These calculated values have been blurred a little, so none is exact.

The predicted relative energy of the interface interstitial (main interface site as zero) for F as an interstitial at the interface of In0.5Al0.5As on InP(001) (1.43×10¹⁴ per cm²), using approximate DFT-HSE06, is about 0.02 eV.
Entry for scandium substituted for aluminum or gallium at the interface between AlAs and the GaAs(001) substrate (2D concentration of 1.56×10¹⁴ atoms per cm²): approximate DFT-r2SCAN energy on the Ga site in the eighth atomic layer of GaAs relative to the main interface site = 0.15 eV.
At the approximate DFT-r2SCAN level, the total energy with the impurity replacing Si in the first atomic layer of Si0.75Ge0.25 minus that with it at the main interface site for As substituting for Ge or Si at the Si/Si0.75Ge0.25(001) interface (2D concentration of 1.66×10¹⁴ atoms per cm²) (remark: the alloy is an ordered stand-in) is 0.02 eV.
The approximate DFT-r2SCAN data give the total energy with the impurity replacing As in the first atomic layer of In0.5Ga0.5As minus that with it at the main interface site for O in place of As or P at the interface of In0.5Ga0.5As on InP(001) (1.43×10¹⁴ per cm²) as about 0.2 eV.
With the approximate DFT-HSE06 functional, the energy for N-site substitution in the GaN interior with respect to the main interfacial site for Se incorporated on the N sublattice at the In0.25Ga0.75N-on-GaN(0001) interface (2D concentration of 2.85×10¹⁴ atoms per cm²) works out to 0.49 eV.
For reference, the approximate DFT-HSE06 energy difference, interstitial in the Ge interior minus principal interface site for the fluorine interstitial defect at the interface formed by Si0.5Ge0.5 on the (001) face of germanium (2D concentration of 1.55×10¹⁴ atoms per cm²) (remark: the alloy is an ordered stand-in) is about 0.2 eV.
In this work, the energy for N-site substitution in the In0.25Ga0.75N interior with respect to the main interfacial site for S incorporated on the N sublattice at the In0.25Ga0.75N-on-GaN(0001) interface (2D concentration of 2.85×10¹⁴ atoms per cm²) at the approximate DFT-r2SCAN level is 0.14 eV.
This section concerns the Si0.75Ge0.25/Si(110) heterojunction with Sb on an interfacial Ge or Si site (2D concentration of 1.19×10¹⁴ atoms per cm²) (remark: the alloy is an ordered stand-in), whose energy for Ge-site substitution in the Si0.75Ge0.25 interior with respect to the main interfacial site in approximate DFT-HSE06 is -0.1 eV.
If you need the ΔE (substituting for Ge in Ge atomic layer 2, relative to the main interface site) for Bi in place of Ge or Si at the interface of Si0.5Ge0.5 on Ge(001) (1.55×10¹⁴ per cm²) (remark: the alloy is an ordered stand-in), approximate DFT-r2SCAN gives 0.1 eV.
Note on cadmium incorporated on aluminum, gallium or indium sites at the interface between In0.5Al0.5As and the In0.5Ga0.5As(001) substrate (2D concentration of 1.44×10¹⁴ atoms per cm²): energy for Al-site substitution in the In0.5Al0.5As interior with respect to the main interfacial site with approximate DFT-r2SCAN is 0.15 eV.
When the Si0.75Ge0.25/Si(001) heterojunction with C on an interfacial Ge or Si site (2D concentration of 1.69×10¹⁴ atoms per cm²) (remark: the alloy is an ordered stand-in) is treated with approximate DFT-r2SCAN, the energy for Si-site substitution in the Si0.75Ge0.25 interior with respect to the main interfacial site is about 0.11 eV.
The predicted relative energy when substituting for Si in the bulk-like region of Si (main interface site = 0) for the Si0.5Ge0.5/Si(110) heterojunction with Al on an interfacial Ge or Si site (2D concentration of 1.19×10¹⁴ atoms per cm²) (remark: the alloy is an ordered stand-in), using approximate DFT-r2SCAN, is 0.3 eV.
Turning to Te in place of As or P at the interface of In0.5Ga0.5As on InP(001) (1.43×10¹⁴ per cm²), the approximate DFT-r2SCAN energy with respect to the main interfacial site when substituting for phosphorus in the fourth atomic layer of InP amounts to 0.06 eV.
The approximate DFT-r2SCAN number for the energy difference, interstitial in the Si interior minus principal interface site of N in place of Ge or Si at the interface of Si0.5Ge0.5 on Si(111) (1.95×10¹⁴ per cm²) (remark: another sort of site lies lower; the alloy is an ordered stand-in) is about 0.2 eV.
The entry for Na_i at the Ge/Si0.25Ge0.75(001) heterointerface (2D concentration of 1.59×10¹⁴ atoms per cm²) (remark: the alloy is an ordered stand-in) records the approximate DFT-HSE06 energy difference, interstitial in the Ge interior minus principal interface site as about 0.02 eV.
Property: energy of the substitutional solute in the first atomic layer on the Ge side, relative to the primary interface site; system: In in place of Ge at the interface of GaAs on Ge(110) (1.46×10¹⁴ per cm²); approximate DFT-r2SCAN value: 0.0 eV.
For S substituting for Ge or Si at the Ge/Si(110) heterointerface (2D concentration of 1.59×10¹⁴ atoms per cm²), the energy of the substitutional solute in the first atomic layer on the Ge side, relative to the primary interface site expected from approximate DFT-r2SCAN is about 0.04 eV.
Modelling H as an interstitial at the interface of Ge on Si(001) (1.69×10¹⁴ per cm²) with approximate DFT-r2SCAN, one finds that the relative energy of the interface interstitial (main interface site as zero) is 0.0 eV.
